According to ML-r2SCAN, from the Fermi surface, Al<sub>6</sub>BaCu<sub>3</sub>La<sub>4</sub>Pd<sub>12</sub> (space group Pmma) has an average unscreened plasma frequency of 3.19 eV.
According to ML-r²SCAN, Dy3Ga6Cu4Hg3Pd2 (space group P6/mmm) has a plasma energy ħω_p of 4.28 eV.